Surrogate-model predictions

Q: What does ML-HSE06 give for the N_O-V_Zr complex in HfZrO4 [Pc] (an ordered alloy)?
A: The fixed-charge binding energy for N_O(-1) + v_Zr(-4) → N_O–v_Zr(-5) is -0.67 eV.